To the reader: each result here is what a machine-learned model estimates the named functional would give, not a calculation or measurement. Some random noise has been added.

The interfacial segregation energy for substitutional As where yttrium (hcp) meets germanium(001) (remark: an idealized interface), according to surrogate r2SCAN, is about -1.7 eV.
[surrogate r2SCAN] The segregation energy (minimum dopant energy over interface sites minus its energy within the semiconductor) for one Ru atom in an interstitial position at the SiGe(001) face beneath a layer of Ir2Si (remark: an idealized interface) is -2.61 eV.
The short answer is that the surrogate r2SCAN interface segregation energy for Ga substituting for Si at an interface site in the ScNi/silicon(001) stack (remark: an idealized interface) is -1.1 eV.
If surrogate r2SCAN is used for the ZrIr2/silicon(001) heterointerface hosting the N_Si substitutional defect (remark: an idealized interface), the resulting interfacial dopant segregation energy is about -2.2 eV.
In the case of Ru at an interstitial site sitting between the scandium monogermanide film and the silicon(110) surface (remark: an idealized interface), the interfacial segregation energy from surrogate r2SCAN is about -3.7 eV.
Here the dopant segregation energy (positive if the dopant prefers the semiconductor interior to every interface site) for an extra Hf atom between lattice sites at the plane of contact between titanium aluminide and silicon(110) (remark: an idealized interface) is given by surrogate r2SCAN as -4.4 eV.
The surrogate r2SCAN data give the dopant segregation energy (positive if the dopant prefers the semiconductor interior to every interface site) for the S-on-Si substitution at the PtSn2/silicon(001) interface (remark: an idealized interface) as -1.6 eV.
Surrogate r2SCAN predicts the dopant segregation energy (positive if the dopant prefers the semiconductor interior to every interface site) for an extra Au atom between lattice sites at the junction of titanium (hcp) and silicon(001) (remark: an idealized interface) to be about -2.83 eV.
With the surrogate r2SCAN functional, the energy of segregation (dopant at the optimal interface site minus dopant in the semiconductor) for ScIr2 on germanium(111) with Ru at an interstitial site at the interface (remark: an idealized interface) works out to -3.14 eV.
Applied to substitutional In at the junction of YGa2 and silicon(111) (remark: an idealized interface), surrogate r2SCAN gives the segregation energy (final minus initial energy as the dopant leaves the semiconductor interior for the best interface site) as -1.2 eV.
The surrogate r2SCAN value of the segregation energy per atom (most stable interface position minus a position inside the semiconductor) for one Sb atom in place of a host Si atom at the plane of contact between Sc3Si5 and silicon(001) (remark: an idealized interface) is -1.2 eV.
Next is an interstitial Au atom at the buried interface of molybdenum mononitride-covered silicon(001) (remark: an idealized interface), where surrogate r2SCAN puts the segregation energy per atom (most stable interface position minus a position inside the semiconductor) at -1.24 eV.
For nickel monoboride on silicon(110) with substitutional C on the Si site at the interface (remark: an idealized interface), surrogate r2SCAN gives the dopant segregation energy (positive if the dopant prefers the semiconductor interior to every interface site) as -0.8 eV.
Question: For the Gd3Si5 (AlB2 type with ordered vacancies)/silicon(110) interface with a substitutional Be atom (remark: an idealized interface), what is the segregation energy (final minus initial energy as the dopant leaves the semiconductor interior for the best interface site) in surrogate r2SCAN? Answer: -1.8 eV.
Estimated bulk-to-interface transfer energy (dopant energy at the best interface site minus that in the semiconductor) for a single Fe interstitial at the silicon(001) face beneath a layer of amorphous Sc0.9Al0.1O1.5 (remark: an idealized interface; a learned potential made the glass) (surrogate r2SCAN): -0.45 eV.
If you need the interfacial segregation energy for interstitial W in the interfacial region of YPt2 (relaxed from COD 2310882)/silicon(001) (remark: an idealized interface), surrogate r2SCAN gives about -1.74 eV.
The predicted minimum segregation energy (interface minus semiconductor interior, at the most favourable site) for an interstitial Nb atom located at the silicon(111)/platinum boundary (remark: an idealized interface), using surrogate r2SCAN, is about -2.4 eV.
With the surrogate r2SCAN functional, the interface segregation energy (lowest-energy interface site minus semiconductor bulk site) for the Nb interstitial at the boundary between silicon(001) and a film of Ta2Co (relaxed from COD 1524529) (remark: an idealized interface) works out to -2.15 eV.
